Compound	Symmetry	System	Functional	Result
GdIr2	Fd-3m	-	ML-r2SCAN meta-GGA	interband contribution to ε2 at 0.5 eV 76
C14H8Mn2N12Mo	P-1	-	ML-r2SCAN+rVV10	elastic stiffness C11 37 GPa
Ni2CoTeS6	R3	at 300 K	ML-r2SCAN+U	frequency ω at which the normalized cumulative κL reaches 50% 59.6 1/cm
CrGa2Se2	C2/m	-	ML-r2SCAN meta-GGA	magnitude of the spin polarisation P at the Fermi energy 1.4 %
Be2CdS3	Cc	-	ML-r2SCAN meta-GGA	lattice vibrational free energy at 600 K -69 meV/atom
MgPd3Al2	P4/mmm	-	ML-r2SCAN meta-GGA	interband contribution to ε2 at 0.75 eV 23.4
CaCu2WAg	P4/nmm	-	ML-r2SCAN meta-GGA	interband contribution to ε2 at 0.5 eV 45.3
MAX-phase Ti2AlN(0001) on a γ-AgI(111)A substrate, fit 3	-	-	ML-r2SCAN+rVV10	shortest interatomic distance across the interface 2.73 Å